Sr2YCoO6 in P21/c, Sr and Y on each other's sites, charge: 0; ML-r2SCAN; formation energy of a close antisite pair 1.44 eV
trigonal In3As2Te in No. 164; ML-r2SCAN+rVV10; shear elastic modulus 35.2 GPa